Li2Ag3Sn15Te20 in R-3m / ML-r²SCAN+rVV10 / λ × ρ0: 48.5 ×10⁻¹⁶ Ω m²
Hf15Ti4Ni3Ru13 in F-43m / ML-r²SCAN / λ × ρ0: 29.5 ×10⁻¹⁶ Ω m²
Sr6Ca3Sc4Ag8Bi12 in Immm / ML-r²SCAN+rVV10 / λ × ρ0: 75 ×10⁻¹⁶ Ω m²
Ni2MnSb in Fm-3m / ML-r²SCAN / λ × ρ0: 10.2 ×10⁻¹⁶ Ω m²
Y3Cu2Ga9 in Immm / ML-r²SCAN / λ × ρ0: 19.4 ×10⁻¹⁶ Ω m²
Y2Mo2Si2B in C2/m / ML-r²SCAN / λ × ρ0: 27.4 ×10⁻¹⁶ Ω m²
Ce14Ga35Sn5P14Pt in P3 / ML-r²SCAN / λ × ρ0: 61.6 ×10⁻¹⁶ Ω m²
AgHfSnS4 in P4mm / ML-r²SCAN / λ × ρ0: 35.3 ×10⁻¹⁶ Ω m²
Pa10Al3H3 in P-62m / ML-r²SCAN / λ × ρ0: 22.4 ×10⁻¹⁶ Ω m²
YMgBiAu2 in P4/nbm / ML-r²SCAN / λ × ρ0: 21.2 ×10⁻¹⁶ Ω m²
Ta5MnRu4 in P4/mmm / ML-r²SCAN / λ × ρ0: 12.3 ×10⁻¹⁶ Ω m²
MgFe4Zn4 in P4_2/n / ML-r²SCAN / λ × ρ0: 15.0 ×10⁻¹⁶ Ω m²
SrIrTe in P4_2/mmc / ML-r²SCAN / λ × ρ0: 21.6 ×10⁻¹⁶ Ω m²
RhThAgSb in F-43m / ML-r²SCAN / λ × ρ0: 71 ×10⁻¹⁶ Ω m²
Y7KS5 in Cmcm / ML-r²SCAN / λ × ρ0: 30.8 ×10⁻¹⁶ Ω m²
SrCa3Pd in Amm2 / ML-r²SCAN / λ × ρ0: 29.7 ×10⁻¹⁶ Ω m²
Ti3Ta8O in Cm / ML-r²SCAN / λ × ρ0: 11.9 ×10⁻¹⁶ Ω m²
Ca2Ag2F7 in C2/m / ML-r²SCAN / λ × ρ0: 129 ×10⁻¹⁶ Ω m²
Ta2Tl3In3Pd24 in P4/mmm / ML-r²SCAN / λ × ρ0: 25.9 ×10⁻¹⁶ Ω m²
La3SbAs in Pnma / ML-r²SCAN+rVV10 / λ × ρ0: 54.0 ×10⁻¹⁶ Ω m²
Y7Al2Ni15Ag7 in P4/mmm / ML-r²SCAN / λ × ρ0: 21.4 ×10⁻¹⁶ Ω m²
ZrMo3 in Imma / ML-r²SCAN / λ × ρ0: 9.4 ×10⁻¹⁶ Ω m²
La5Co2Zn in I4/mcm / ML-r²SCAN / λ × ρ0: 27.6 ×10⁻¹⁶ Ω m²
V6SiTe2 in P-62m / ML-r²SCAN / λ × ρ0: 39.8 ×10⁻¹⁶ Ω m²